Machine-learning estimates for materials that may not exist

Calculations on β-Al0.75In0.25GaO3/β-Al0.5In0.5GaO3 on β-Al0.5Sc0.5GaO3(001) with an ML model of a dielectric-dependent hybrid + spin-orbit coupling (remark: this method failed a lab check) yield a conduction-band edge of the second layer above that of the first layer of -0.53 eV.